Estimated by a model fitted to DFT

When the CsCl-type YAg (111)/monoclinic ZnSiO3 (100) interface is calculated with ML-estimated r2SCAN+rVV10 (remark: this method failed a lab check: work of separation), the work of separation is 3.23 J/m².
We ran ML-estimated r2SCAN+rVV10 on the orthorhombic Pt2Ge3 (100)/tetragonal Mo2N (100) interface and found that its work of separation is 2.97 J/m².
When the α-Co2Si (100)/cubic LiCl (100) interface is calculated with ML-estimated r2SCAN+rVV10 (remark: this method failed a lab check: work of separation), the work of separation is 0.98 J/m².
We ran ML-estimated r2SCAN+rVV10 on Fm-3m CoSi2(111) on Pmn21 Cu2CdGeS4(010) (remark: this method failed a lab check: work of separation) and found that its work of separation is 1.05 J/m².
When P3121 IrGe4(10-11) on Pm-3m CsCl(110) is calculated with ML-estimated r2SCAN+rVV10 (remark: this method failed a lab check: work of separation), the work of separation is 0.37 J/m².
We ran ML-estimated r2SCAN+rVV10 on the face-centered cubic Ni (111)/hexagonal Ti2AlC (0001) interface and found that its work of separation is 5.33 J/m².
We ran ML-estimated r2SCAN+rVV10 on the orthorhombic ScGe2 (010)/tetragonal AlGaAs2 (100) [zincblende (110)] interface (remark: this method failed a lab check: work of separation) and found that its work of separation is 1.53 J/m².
When Fm-3m Li2Te(110) on Fm-3m ZrO2(110) is calculated with ML-estimated r2SCAN+rVV10, the work of separation is 0.96 J/m².
We ran ML-estimated r2SCAN+rVV10 on the cubic CoSi2 (111)/B32 LiGa (111) interface and found that its work of separation is 1.69 J/m².
When the hexagonal Re (0001)/hexagonal LiO (0001) interface is calculated with ML-estimated r2SCAN+rVV10 (remark: this method failed a lab check: work of separation), the work of separation is 0.9 J/m².
When Pna21 BiInO3(010) on Fm-3m Rb2Te(110) is calculated with ML-estimated r2SCAN+rVV10, the work of separation is 0.81 J/m².
When I41md TaP(101) on I4/mmm HfH2(112) is calculated with ML-estimated r2SCAN+rVV10, the work of separation is 2.77 J/m².
We ran ML-estimated r2SCAN+rVV10 on the cubic AuZn (100)/cubic Nb3Ge (100) interface and found that its work of separation is 3.52 J/m².
We ran ML-estimated r2SCAN+rVV10 on the rhombohedral LaCuO2 (11-20)/cubic Ge (110) interface and found that its work of separation is 0.89 J/m².
We ran ML-estimated r2SCAN+rVV10 on the rhombohedral InF3 (11-20)/rhombohedral CrCl3 (0001) interface and found that its work of separation is 0.23 J/m².
When I4/mcm CuAl2(101) on Fm-3m Cu(111) is calculated with ML-estimated r2SCAN+rVV10, the work of separation is 2.91 J/m².
We ran ML-estimated r2SCAN+rVV10 on the interface between Ni (001) and AlF3 (10−10) (remark: this method failed a lab check: a work of adhesion's change between two substrates) and found that its work of separation is 0.31 J/m².
When the tetragonal CdGeAs2 (100)/monoclinic Ba2ZnO3 (001) interface is calculated with ML-estimated r2SCAN+rVV10, the work of separation is 1.11 J/m².
We ran ML-estimated r2SCAN+rVV10 on the tetragonal TiAlN2 (110) [rock salt (100)]/cubic TiC (100) interface and found that its work of separation is 4.34 J/m².
When the interface between Rh (001) and Sr-terminated SrMoO3 (001) is calculated with ML-estimated r2SCAN+rVV10 (remark: this method has passed no lab check, and failed one on pairs that react), the work of separation is 1.66 J/m².
When the NaCl-type ThP (100)/cubic LiCl (100) interface is calculated with ML-estimated r2SCAN+rVV10 (remark: this method failed a lab check: work of separation), the work of separation is 0.46 J/m².
When the α-Ta (110)/hexagonal NdGa2 (0001) interface is calculated with ML-estimated r2SCAN+rVV10, the work of separation is 3.49 J/m².
When the interface between Ba (110) and corundum-type In2O3 (11−20) is calculated with ML-estimated r2SCAN+rVV10 (remark: this method failed a lab check: a work of adhesion's change between two substrates), the work of separation is 2.31 J/m².
We ran ML-estimated r2SCAN+rVV10 on the Cu3Au-type HfIr3 (100)/tetragonal SrO2 (001) interface (remark: this method failed a lab check: work of separation) and found that its work of separation is 4.65 J/m².
When the α-W (100)/cubic Hg3S2Cl2 (100) interface is calculated with ML-estimated r2SCAN+rVV10 (remark: this method failed a lab check: work of separation), the work of separation is 3.43 J/m².
We ran ML-estimated r2SCAN+rVV10 on the tetragonal MnIr (112)/orthorhombic PtGe2 (101) interface and found that its work of separation is 3.18 J/m².
When the interface between Tl (0001) and AlN (11−20) is calculated with ML-estimated r2SCAN+rVV10 (remark: this method failed its lab check), the work of separation is 0.68 J/m².
We ran ML-estimated r2SCAN+rVV10 on the hexagonal ScB2 (10-11)/hexagonal AlB2 (10-12) interface and found that its work of separation is 2.98 J/m².
When the cubic TiRu (111)/cubic Ca (100) interface is calculated with ML-estimated r2SCAN+rVV10, the work of separation is 2.76 J/m².
We ran ML-estimated r2SCAN+rVV10 on the orthorhombic Ag3Sn (001)/hexagonal LiPd (10-11) interface and found that its work of separation is 2.11 J/m².
We ran ML-estimated r2SCAN+rVV10 on the SiC (110) (F-43m)/rhombohedral RbLuS2 (10-14) interface and found that its work of separation is 1.29 J/m².
We ran ML-estimated r2SCAN+rVV10 on the cubic HfRu (100)/cubic MgS (100) interface (remark: this method failed a lab check: work of separation) and found that its work of separation is 1.77 J/m².